| crystal | symmetry | case | theory | ionization potential [eV] |
|---|---|---|---|---|
| FeBO3 | R-3c | (10-14) surface, from the bulk band edges | ML-HSE06 | 8.68 |